Estimated by a model fitted to DFT

Task: estimate the ML-DFT-HSE06 result for the aluminum-silicon pair (AlGa–SiAs) in zinc-blende GaAs.
Answer: E_b (energy cost of separating the pair) for Al_Ga^× + Si_As′ -> (Al_Ga–Si_As)′ -0.1 eV

Q: What does ML-predicted DFT-HSE06 give for the gallium-copper pair (Ga_Hf–Cu_i) in hafnon (HfSiO4) (remark: shallow levels aren't counted)?
A: The (2-/4-) level relative to the valence band maximum is 7.14 eV.

Q: What does ML-DFT-HSE06 give for the copper-antimony pair (CuSn–SbSn) in cassiterite (SnO2)?
A: The E_b (energy cost of separating the pair) for neutral defects is 2.55 eV.

Q: What does ML-DFT-r2SCAN give for diffusion of interstitial iron in HfO2 (space group P2_1/c) (monoclinic, 3+ charge state)?
A: The migration barrier is 3.25 eV.

Q: What does ML-estimated DFT-HSE06 give for a vacancy of Al next to interstitial Ni in wurtzite AlN (space group P63mc)?
A: The E_b (energy cost of separating the pair) for V_Al^× + Ni_i^•• -> (V_Al–Ni_i)^•• is 2.4 eV.

Q: What does ML-estimated DFT-HSE06 give for Te on S's site next to interstitial Cu in zinc-blende ZnS (space group F-43m)?
A: The E_b (energy cost of separating the pair) for neutral defects is 0.28 eV.

Task: estimate the estimated DFT-HSE06 result for the selenium-sodium pair (Se_Si–Na_i) in diamond cubic Si (remark: shallow levels aren't counted).
Answer: (2+/+) level relative to the valence band maximum 0.21 eV

Q: What does estimated DFT-HSE06 give for the lithium-scandium pair (LiIn–ScIn) in zinc-blende InP (remark: shallow levels aren't counted)?
A: The (0/-) level relative to the valence band maximum is 0.16 eV.

Task: estimate the ML-predicted DFT-HSE06 result for the germanium-potassium pair (Ge_Y–K_i) in bixbyite Y2O3.
Answer: E_b (energy cost of separating the pair) for Ge_Y^• + K_i^• -> (Ge_Y–K_i)^•• 0.3 eV

Task: estimate the surrogate DFT-HSE06 result for the selenium-silicon pair (SeN–SiB) in h-BN.
Answer: E_b (energy cost of separating the pair) for Se_N^• + Si_B^• -> (Se_N–Si_B)^•• -1.42 eV

Task: estimate the estimated DFT-HSE06 result for a defect pair of a fluorine substitutional on oxygen and vanadium at an interstitial site in α-quartz SiO2 (remark: shallow levels aren't counted).
Answer: (2+/+) level relative to the valence band maximum 2.59 eV

Task: estimate the ML-predicted DFT-r2SCAN result for diffusion of interstitial titanium in SiC (space group P6_3mc) (4H, 4+ charge state).
Answer: migration barrier 2.43 eV

Task: estimate the ML-estimated DFT-HSE06 result for the gallium-magnesium pair (GaO–MgGe) in alpha-quartz GeO2 (space group P3_121) (remark: shallow levels aren't counted).
Answer: (3+/2+) level relative to the valence band maximum 1.71 eV

Task: estimate the surrogate DFT-HSE06 result for P on Zr's site next to a vacancy of Zr in HfZrO4 (space group Pc) (an ordered alloy).
Answer: E_b (energy cost of separating the pair) for P_Zr^• + V_Zr′′ -> (P_Zr–V_Zr)′ 1.19 eV

Q: What does ML-estimated DFT-r2SCAN give for diffusion of interstitial antimony in Al2O3 (space group R-3c) (corundum, 1+ charge state)?
A: The migration barrier is 2.26 eV.

Task: estimate the surrogate DFT-r2SCAN result for vacancy-mediated phosphorus diffusion on the titanium sublattice in Ti (space group P6_3/mmc) (hcp).
Answer: migration barrier 1.2 eV

Task: estimate the ML-DFT-HSE06 result for diffusion of interstitial platinum in MgO (space group Fm-3m) (rock-salt, neutral charge state).
Answer: migration barrier 0.87 eV

Task: estimate the ML-estimated DFT-HSE06 result for the lithium-oxygen pair (Li_i–O_i) in beta-Ga2O3 (space group C2/m) (remark: shallow levels aren't counted).
Answer: (2+/+) level relative to the valence band maximum 0.97 eV

Q: What does estimated DFT-HSE06 give for the silicon-hydrogen pair (Si_Zr–H_i) in m-ZrO2?
A: The E_b (energy cost of separating the pair) for neutral defects is 1.09 eV.

Task: estimate the ML-DFT-HSE06 result for Al on Si's site next to interstitial Cr in beta-Si3N4 (space group P63/m).
Answer: E_b (energy cost of separating the pair) for Al_Si′ + Cr_i′ -> (Al_Si–Cr_i)′′ -0.31 eV

Q: What does estimated DFT-HSE06 give for the silicon-carbon pair (Si_O–C_i) in wurtzite ZnO?
A: The E_b (energy cost of separating the pair) for Si_O^• + C_i^•• -> (Si_O–C_i)^••• is 1.33 eV.

Q: What does surrogate DFT-HSE06 give for the sulfur-potassium pair (S_C–K_i) in diamond (C) (remark: shallow levels aren't counted)?
A: The (3+/2+) level relative to the valence band maximum is 1 eV.

Task: estimate the estimated DFT-HSE06 result for the magnesium-vacancy pair (MgGa–VN) in wurtzite GaN.
Answer: E_b (energy cost of separating the pair) for Mg_Ga′ + V_N^• -> (Mg_Ga–V_N)^× 0.95 eV

Q: What does estimated DFT-HSE06 give for Cl on Sb's site next to Zn on Ga's site in zinc-blende GaSb (space group F-43m)?
A: The E_b (energy cost of separating the pair) for Cl_Sb^× + Zn_Ga′ -> (Cl_Sb–Zn_Ga)′ is 0.43 eV.